Machine-learning estimates, not calculations

At the estimated r2SCAN+rVV10 level, cubic SiC2N4 (100)/half-Heusler LiZnN (100) shows an ideal work of separation of 1.1 J/m².
According to estimated r2SCAN+rVV10, Pm-3m Ca3BiN(110) on Pnma BaBr2(100) has an ideal work of separation of 0.4 J/m².
According to estimated r2SCAN+rVV10, cubic Ba3SnO (100)/L12 VIr3 (100) has an ideal work of separation of 2.7 J/m².
According to estimated r2SCAN+rVV10, orthorhombic BaAg2 (011)/bcc Cs (110) has an ideal work of separation of 0.4 J/m².
At the estimated r2SCAN+rVV10 level, cubic CdF2 (111)/orthorhombic SrV2O6 (001) shows an ideal work of separation of 0.7 J/m².
According to estimated r2SCAN+rVV10, orthorhombic Hf3AlN (010)/cubic Cu3NbS4 (110) (remark: this method failed a lab check: work of separation) has an ideal work of separation of 3.1 J/m².
At the estimated r2SCAN+rVV10 level, tetragonal NbAs (103)/orthorhombic GeAsSe (001) (remark: this method failed a lab check: work of separation) shows an ideal work of separation of 0.4 J/m².
According to estimated r2SCAN+rVV10, Y (0001)/N-terminated tungsten carbide-type TaN (10−12) (remark: this method has passed no lab check, and failed one on pairs that react) has an ideal work of separation of 3.9 J/m².